ML estimates for known or invented materials (not simulated directly):

LaZn<sub>3</sub> (space group Pnma) / ML-r2SCAN / predicted band gap E<sub>g</sub> 0.00 eV
amorphous Si52La39Sc9 oxynitride with 14% N / an ML model of a learned potential / mass density 4.37 g/cc